Estimated by a model fitted to DFT

formula & space group & system & functional & migration barrier [eV] \\
\hline
diamond-cubic carbon & Fd$\bar{3}$m & interstitial Zr diffusion, q=+2 & ML-predicted hybrid DFT (HSE06) & 2.5 \\